| Crystal | Space group | Case | Method | Remark | Result |
|---|---|---|---|---|---|
| Mn(BrH3)CO3 | Pna21, orthorhombic | O_i center | ML-HSE | further charges may be stable | (+1/0) level relative to the valence band maximum 0.57 eV |
| Ca5Ge3S11 | P-1, triclinic | - | ML-HSE | - | high-frequency dielectric constant 4.82 |
| Mg12Cd3TcTe16 | I-43m, cubic | - | ML-r²SCAN | - | heat of formation -0.84 eV per atom |
| Al2Te3 (dialuminum tritelluride) | Pnma, orthorhombic | Te vacancy hopping, ion charge: -2, path: the easiest | ML-r²SCAN+rVV10 on a learned potential's paths | - | migration barrier Em 1.05 eV |
| Sc2SiWO8 | I-42d, tetragonal | - | ML-r²SCAN, without spin-orbit coupling, over all directions | - | CBM effective mass 2.42 mₑ |
| CsHg(NO3)F2 | P63/mmc | - | ML-r²SCAN+rVV10 | - | CBM effective mass 1.01 mₑ |
| In2(TeO3)3 | P63/m, hexagonal | (11-20) facet | ML-r²SCAN | - | γ_surf 0.45 J/m² |
| ordered Cd0.5Zn0.5Te | I-42d, tetragonal | Mg_Zn center | ML-HSE | further charges may be stable | (0/−1) level relative to the valence band maximum 2.27 eV |
| HfRh4Zn2Si | P4/mmm, tetragonal | paired Hf-on-Rh and Rh-on-Hf antisites, charge: 0 | ML-r²SCAN | - | close anti-site pair energy 2.79 eV |
| Ba3MgTlRuO8 | C2/m, monoclinic | - | ML-r²SCAN | - | hole effective mass 5.4 mₑ |
| CaCe2PN5 | I4/mcm, tetragonal | (112) facet | ML-r²SCAN | - | γ_surf 1.35 J/m² |
| Cs2O (dicesium oxide) | Cmcm, orthorhombic | neutral V_O center, μ_O at the O-rich limit | ML-r²SCAN | - | defect formation energy 3.78 eV |
| CoVO3 | P-1 | - | ML-HSE06, on the structure from r²SCAN+U | - | high-frequency dielectric constant 5.79 |
| β-Al0.25In0.25Ga1.5O3/β-Al1.5In0.5O3 heterostructure, pseudomorphic on β-Al0.5In0.25Ga1.25O3(001) | - | - | an ML model of a dielectric-dependent hybrid + SOC | this method failed a lab check | barrier height for holes going from β-Al0.25In0.25Ga1.5O3 to β-Al1.5In0.5O3 0.30 eV |
| TlBi8Sb8PPbO38 | P-1, triclinic | - | ML-r²SCAN | without LO-TO splitting | highest Γ-point phonon frequency 824 cm-1 |
| silicon aluminum scandium oxynitride glass (Al/(Si+Al+Sc) = 0.13, Sc/(Si+Al+Sc) = 0.13, N/(N+O) = 0.3) | - | - | ML-r²SCAN | a learned potential made the glass | formation energy -2.40 eV per atom |